Estimates, from a fitted model

ML-estimated bulk modulus [GPa]:
Cr1.95Hf0.05C 243
BaSb2V2O11 56
Mo3NPt2 376
Na2CdS2 34.7
Mg(CoAs3)4 118
Ti3GaC2 MAX phase 174
CrFeH2O4 139
SrWSe4 33.1
Mg0.962Al0.098Si0.376Ge0.564O2.989 143
Zn0.96Ni0.03Pb0.01Si0.25C0.75O3 124
Li6O 21.6
Mg(HoH4)2 72
Ru0.83Ir0.17O2 282
Cr2GeO4 133
Sr0.95Eu0.05TiO3 171
GdVGeO5 145